1. Mg3N4SiSr (No. 88), substitutional Ca on the Sr site (Ca(Sr)), under the most favorable growth conditions for the defect: ML-r2SCAN with HSE06 band edges (remark: further charges may be stable) E_form (EF at midgap) 0.25 eV